These notes report only estimates from a machine-learned model of what the named methods would give, not calculations or measurements. Some random noise has been added.

Note on the CoSi2/Ge(110) interface with interstitial H (remark: an idealized interface): segregation energy (best interface site versus semiconductor bulk, negative values favour pile-up) with estimated r2SCAN is -1.4 eV.
The entry for an interstitial Ag atom where Hf3Si2 (U3Si2 type) meets Si(111) (remark: an idealized interface) records the estimated r2SCAN segregation energy (negative when the best interface site is more stable than a site inside the semiconductor) as -2.0 eV.
Q: What is the estimated r2SCAN interface segregation energy (lowest-energy interface site minus semiconductor bulk site) for B at a site normally held by Si where Lu meets Si(111) (remark: an idealized interface)? A: -1.34 eV.
Property: interfacial segregation energy (energy at the preferred interface site, taking the semiconductor interior as zero); system: interstitial Ti at the interface that Si(111) forms with YB2 (relaxed from COD 1510853) (remark: an idealized interface); estimated r2SCAN value: about -0.99 eV.
The estimated r2SCAN number for the dopant segregation energy (best interface site relative to the semiconductor interior, negative if the interface is preferred) of the W (bcc)/Ge(001) heterointerface hosting a single Pt interstitial (remark: an idealized interface) is -2.4 eV.
Checked the estimated r2SCAN bulk-to-interface transfer energy (dopant energy at the best interface site minus that in the semiconductor) for C substituting for Si at the interface between Ta2C and Si(001) (remark: an idealized interface) and got about -0.3 eV.
Our estimated r2SCAN estimate of the best-site segregation energy for a substitutional In atom at the boundary between Si(110) and a film of V (remark: an idealized interface) is -1.1 eV.
For the Nb3Ge/SiGe(110) interface with S at an interstitial site (remark: an idealized interface), the solute segregation energy (energy with the dopant at its preferred interface site less that with it in the semiconductor) expected from estimated r2SCAN is about -3.3 eV.
With the estimated r2SCAN functional, the interface segregation energy for an interstitial Nb atom at the interface of PdGe on Si(001) (remark: an idealized interface) works out to -1.76 eV.
System: Be occupying one Si site at the interface that SiGe(001) forms with ZrPt3 (relaxed from COD 1522858) (remark: an idealized interface); functional: estimated r2SCAN; segregation energy (minimum dopant energy over interface sites minus its energy within the semiconductor): -0.7 eV.
Question: For Bi substituting for Si at the SiGe(001) face beneath a layer of Zr5Ge3 (Mn5Si3 type) (remark: an idealized interface), what is the segregation energy in estimated r2SCAN? Answer: -2.09 eV.
For Al on a host lattice site at the interface between Nb3Au2 (relaxed from COD 1510447) and Ge(001) (remark: an idealized interface), the dopant segregation energy (best interface site relative to the semiconductor interior, negative if the interface is preferred) at the estimated r2SCAN level of theory is -0.7 eV.
For the dopant segregation energy (positive if the dopant prefers the semiconductor interior to every interface site) for the Ta interstitial at the Yb (fcc)/SiGe(001) interface (remark: an idealized interface), the estimated r2SCAN value is about -1.8 eV.
The predicted segregation energy (best interface site versus semiconductor bulk, negative values favour pile-up) for interstitial W placed at the Rh-on-Ge(110) interface (remark: an idealized interface), using estimated r2SCAN, is -3.62 eV.
Going by estimated r2SCAN, the interfacial segregation energy (energy at the preferred interface site, taking the semiconductor interior as zero) for Co at an interstitial site at the buried interface of CuSe2-covered Ge(111) (remark: an idealized interface) should be about -1.8 eV.
Our estimated r2SCAN estimate of the best-site segregation energy (interface minus semiconductor interior) for Bi at a site normally held by Ge in the interfacial region of Ni3Si (Cu3Au type)/Ge(111) (remark: an idealized interface) is -0.7 eV.
